Machine-learning estimates, not calculations

Calculations on Pnma Ca3SiO(100) on P-3m1 SnSe2(0001) with ML-estimated r2SCAN+rVV10 yield an interfacial work of separation of 1.29 J m-2.